# Values estimated by a neural network for real and hypothetical materials (not calculations)

[ML-r²SCAN] Al1 Rh2 Sc1 [Cmcm, #63]: formation energy per atom including spin-orbit coupling = -1.06 eV/atom
[ML-r2SCAN+rVV10] RaYTe2F [P4/mmm]: formation energy per atom including spin-orbit coupling = -2.53 eV/atom